Estimates, from a fitted model

ML-estimated band gap energy [eV]:
Pd3 Pt1 Rb2 S6 (Fmmm, #69), 1.41
Fe1 In1 Nd3 S7, 1.34
Y0.02Ho0.98H3, 2.51
CsSm3(ClO2)2, 5.07
CsPbBr0.2Cl2.8 (Pnma, #62), 2.88
Al0.31In0.69Sb0.29As0.71 (F-43m), 0.82
TiLa2Co0.1Cu0.9O6 (P21/m, #11), 1.81
Fe0.119Co0.051ZrSe2, 0.54